Surrogate-model predictions

Q: What does surrogate HSE06 give for a Cl interstitial adjacent to a vacancy on the Ga sublattice in wurtzite GaN in P63mc?
A: The E_b (positive means attraction) for (V_{Ga}–Cl_{i})^{2-} formed from V_{Ga}^{3-} + Cl_{i}^{1+} is 4.17 eV.

Q: What does ML-estimated HSE06 give for a Li interstitial adjacent to a C dopant on a Zr site in ZrSiO4 in I41/amd (remark: shallow levels aren't counted)?
A: The (3-/4-) defect level above the top of the valence band is 6.25 eV.

Task: estimate the ML-HSE06 result for diffusion of O-site Br via O vacancies in rock-salt MgO (1+ charge state).
Answer: migration barrier 4.76 eV

Q: What does ML-estimated HSE06 give for a Ni interstitial adjacent to a P dopant on an O site in monoclinic ZrO2 (remark: shallow levels aren't counted)?
A: The (1+/0) defect level above the top of the valence band is 2.59 eV.

Q: What does estimated HSE06 give for a Si dopant on an O site adjacent to a Hf dopant on an In site in bixbyite In2O3?
A: The E_b (positive means attraction) for (Hf_{In}–Si_{O})^{7+} formed from Hf_{In}^{1+} + Si_{O}^{6+} is -1.85 eV.

Q: What does ML-HSE06 give for a Ni interstitial adjacent to a Be interstitial in zinc-blende GaAs in F-43m (remark: shallow levels aren't counted)?
A: The (2+/0) defect level above the top of the valence band is 0.93 eV.

Task: estimate the ML-r²SCAN result for Ta diffusing interstitially in wurtzite BeO (5+ charge state).
Answer: migration barrier 3.15 eV

Task: estimate the surrogate HSE06 result for Si on Ge's site next to Sn on Ge's site in diamond-cubic Ge in Fd-3m.
Answer: E_b (positive means attraction) for (Si_{Ge}–Sn_{Ge})^{0} formed from Si_{Ge}^{0} + Sn_{Ge}^{0} 0.01 eV

Task: estimate the ML-HSE06 result for a vacancy on the O sublattice adjacent to a Zr dopant on a Cu site in cuprite (Cu2O) (remark: shallow levels aren't counted).
Answer: (0/1-) defect level above the top of the valence band 1.86 eV

Task: estimate the ML-predicted HSE06 result for a Fe interstitial adjacent to substitutional Pt in diamond cubic Si in Fd-3m.
Answer: E_b (positive means attraction) for Fermi energy at mid-gap 0.83 eV

Task: estimate the ML-predicted HSE06 result for Hf on Sr's site next to P on O's site in tetragonal SrTiO3 in I4/mcm.
Answer: E_b (positive means attraction) for neutral pair from neutral constituents 1.91 eV

Q: What does estimated HSE06 give for As on C's site next to interstitial Co in C in Fd-3m?
A: The E_b (positive means attraction) for (As_{C}–Co_{i})^{0} formed from As_{C}^{1+} + Co_{i}^{1-} is 2.31 eV.